Estimates, from a fitted model

# ML-estimated thermal conductivity k [W/(m K)]; ML-estimated polycrystalline Young's modulus [GPa]; ML-estimated bulk modulus [GPa]; ML-estimated highest phonon frequency [cm⁻¹]
AsTl3O3: 0.77, 23.1, 26, 650
LaAuSeO: 1.71, 72, 71, 430
ZnAl2GeSe6: 1.47, 57, 42, 400
BaAl2GeSe6: 0.69, 48.2, 35, 400
YbHfNbO6: 3.11, 207, 160, 850
MgAl2Te4: 2.26, 42.0, 32, 340
thallium tantalum selenide (Tl3TaSe4): 0.339, 19.6, 22, 250
Pb3Se4Cl: 0.56, 38.8, 37, 220